# Surrogate-model predictions for possibly hypothetical materials (not calculations)

Q: What does ML-r2SCAN+rVV10 with HSE06 band edges give for monolayer WSi2N4 on NbS2 (remark: this method failed a lab check)?
A: The electron injection barrier is 2.39 eV.

Task: estimate the ML-DFT-PBEsol result for the (100) NiPd₂Rh surface (P4/mmm, tetragonal).
Answer: specific surface energy 2.14 J/m²

Task: estimate the ML-HSE06+SOC result for the junction between ZnTe₀.₈₁₂₅S₀.₁₈₇₅ and Ga₀.₄₃₇₅Al₀.₅₆₂₅Sb on InP(001) (remark: this method failed a lab check).
Answer: ΔE_v (ZnS₀.₁₈₇₅Te₀.₈₁₂₅ relative to Al₀.₅₆₂₅Ga₀.₄₃₇₅Sb) -0.81 eV

Q: What does ML-DFT-r2SCAN give for a Ru₃Bi gate on a-HfO₂, with 7 O/nm² at the interface (remark: a learned potential made the glass; this method failed a lab check)?
A: The effective work function (EWF) is 5.07 eV.